intermetallic Rb₅Cd₂Tl₁₁ (space group Amm2)
functional: ML-DFT (r2SCAN)
Drude plasma energy ħΩ_p: 2.10 eV

titanium zinc nitride Ti₃Zn₃N (space group Fd-3m)
functional: ML-r2SCAN+rVV10
Drude plasma energy ħΩ_p: 1.83 eV

Ac₂Fe₂SnGeC (space group Cm)
functional: ML-DFT (r2SCAN)
Drude plasma energy ħΩ_p: 1.19 eV

intermetallic W₃Mn₈Al (space group P3m1)
functional: ML-DFT (r2SCAN)
Drude plasma energy ħΩ_p: 1.41 eV

intermetallic Nb₂RhIn (space group Immm)
functional: ML-DFT (r2SCAN)
Drude plasma energy ħΩ_p: 5.22 eV

Sc₄MnNi₄B₃Pd₈ (space group P4/mmm)
functional: ML-DFT (r2SCAN)
Drude plasma energy ħΩ_p: 2.58 eV

yttrium cobalt indium germanide Y₂CoInGe (space group P2/m)
functional: ML-DFT (r2SCAN)
Drude plasma energy ħΩ_p: 2.26 eV

cobalt copper germanide CoCuGe (space group P4/nmm)
functional: ML-DFT (r2SCAN)
Drude plasma energy ħΩ_p: 3.54 eV